Approximate values from a learned model (not first-principles results).

We ran an ML model of a dielectric-dependent hybrid + spin-orbit coupling on PbSnO3/LaAl0.5Y0.5O3 on SrTiO3(001) (remark: this method failed a lab check) and found that its VBO (PbSnO3 − LaAl0.5Y0.5O3) is 0.68 eV.
When the SrxCa1−xSnO3 (x = 0.5)/SrZrxSn1−xO3 (x = 0.75) heterojunction on a (001) Sr0.5Pb0.5HfO3 substrate is calculated with an ML model of a dielectric-dependent hybrid + spin-orbit coupling (remark: this method failed a lab check), the VBO (Sr0.5Ca0.5SnO3 − SrZr0.75Sn0.25O3) is -0.08 eV.
When the β-Al0.75In0.5Ga0.75O3/β-Lu1.5In0.25Ga0.25O3 heterojunction on a (−201) β-Al1.5Ga0.5O3 substrate is calculated with an ML model of a dielectric-dependent hybrid + spin-orbit coupling (remark: this method failed a lab check), the VBO (β-Al0.75In0.5Ga0.75O3 − β-Lu1.5In0.25Ga0.25O3) is -0.56 eV.
We ran an ML model of a dielectric-dependent hybrid + spin-orbit coupling on the barium stannate/LaLuxY1−xO3 (x = 0.75) heterojunction on a (001) KTa0.5Sb0.5O3 substrate (remark: this method failed a lab check) and found that its VBO (BaSnO3 − LaLu0.75Y0.25O3) is -1.17 eV.
We ran an ML model of a dielectric-dependent hybrid + spin-orbit coupling on the lead titanate/SrxCa1−xSnO3 (x = 0.5) heterojunction on a (001) BaTiO3 substrate (remark: this method failed a lab check) and found that its VBO (PbTiO3 − Sr0.5Ca0.5SnO3) is 1.87 eV.
When the β-Al0.25In0.5Ga1.25O3/β-Al1.25In0.25Ga0.5O3 heterojunction on a (010) β-Al1.25In0.25Ga0.5O3 substrate is calculated with an ML model of a dielectric-dependent hybrid + spin-orbit coupling (remark: this method failed a lab check), the VBO (β-Al0.25In0.5Ga1.25O3 − β-Al1.25In0.25Ga0.5O3) is 0.33 eV.
When the KNbxSb1−xO3 (x = 0.25)/SrZrxHf1−xO3 (x = 0.5) heterojunction on a (001) SrTiO3 substrate is calculated with an ML model of a dielectric-dependent hybrid + spin-orbit coupling (remark: this method failed a lab check), the VBO (KNb0.25Sb0.75O3 − SrZr0.5Hf0.5O3) is -0.33 eV.
We ran an ML model of a dielectric-dependent hybrid + spin-orbit coupling on Ca0.5Pb0.5Zr0.75Sn0.25O3/Ba0.5Ca0.5Zr0.25Hf0.75O3 on NaNbO3(001) (remark: this method failed a lab check) and found that its VBO (Ca0.5Pb0.5Zr0.75Sn0.25O3 − Ba0.5Ca0.5Zr0.25Hf0.75O3) is 1.54 eV.
When the lead metastannate/Sr0.5Pb0.5Hf0.5Ge0.5O3 heterojunction on a (001) NdScO3 substrate is calculated with an ML model of a dielectric-dependent hybrid + spin-orbit coupling (remark: this method failed a lab check), the VBO (PbSnO3 − Sr0.5Pb0.5Hf0.5Ge0.5O3) is -0.13 eV.
We ran an ML model of a dielectric-dependent hybrid + spin-orbit coupling on the β-Al1.25In0.25Ga0.5O3/β-Al0.5In0.25Ga1.25O3 heterojunction on a (010) β-In0.25Ga1.75O3 substrate (remark: this method failed a lab check) and found that its VBO (β-Al1.25In0.25Ga0.5O3 − β-Al0.5In0.25Ga1.25O3) is -0.23 eV.
We ran an ML model of a dielectric-dependent hybrid + spin-orbit coupling on the KTaxNb1−xO3 (x = 0.5)/lanthanum aluminate heterojunction on a (001) CaTiO3 substrate (remark: this method failed a lab check) and found that its VBO (KTa0.5Nb0.5O3 − LaAlO3) is -0.10 eV.
We ran an ML model of a dielectric-dependent hybrid + spin-orbit coupling on the SrxPb1−xHfO3 (x = 0.5)/SrHfxTi1−xO3 (x = 0.25) heterojunction on a (001) KNbO3 substrate (remark: this method failed a lab check) and found that its VBO (Sr0.5Pb0.5HfO3 − SrHf0.25Ti0.75O3) is 0.72 eV.